Estimates, from a fitted model

# ML-estimated index of refraction; ML-estimated static dielectric constant; ML-estimated Debye θ [kelvin]; ML-estimated bulk modulus K [GPa]; ML-estimated energy gap [eV]
BrLiO3, 1.7 6.6 320 30.4 5.7
cadmium beryllium telluride Cd<sub>0.91</sub>Be<sub>0.09</sub>Te, 2.8 10.4 160 43.3 1.7
rubidium sodium bismuth chloride Rb<sub>2</sub>NaBiCl<sub>6</sub>, 1.7 10.7 180 19.5 3.2
Ca0.5Tb1.5PbO4, 2.2 28.1 320 100 3.4
potassium iron fluoride K<sub>5</sub>Fe<sub>3</sub>F<sub>14</sub>, 1.5 8.3 350 38.0 3.7
Mg<sub>8</sub>GeO<sub>6</sub>, 2.1 10.8 730 120 3.8
Na<sub>2</sub>WSe<sub>6</sub>H<sub>4</sub>, 2.3 7.4 150 13.1 2.2
LiSr<sub>4</sub>(CoN<sub>2</sub>)<sub>3</sub>, 2.7 14.1 340 73 0.66